Surrogate-model predictions

| Formula | Symmetry | Case | Functional | E_b (energy cost of separating the pair) for p-type limit, E_F = E_v [eV] |
|---|---|---|---|---|
| 2H-molybdenum disulfide | P63/mmc, #194 | Ga_Mo–Li_i center | ML-estimated HSE06 | 0.46 |